Rough figures, taken from calculations and perturbed at random

According to approximate HSE06 hybrid DFT, Sc at the Hf position next to an O vacancy (Sc_Hf–V_O) in ferroelectric orthorhombic hafnium oxide has a binding energy (positive if they attract) (Sc_Hf(-1) + v_O(+1) → Sc_Hf–v_O(0)) of 0.57 eV. At the approximate HSE06 hybrid DFT level, Al at the Ga position next to C at the Ga position (Al_Ga–C_Ga) in wurtzite gallium nitride (P6₃mc) shows a binding energy (positive if they attract) (Al_Ga(0) + C_Ga(+2) → Al_Ga–C_Ga(+2)) of -0.34 eV.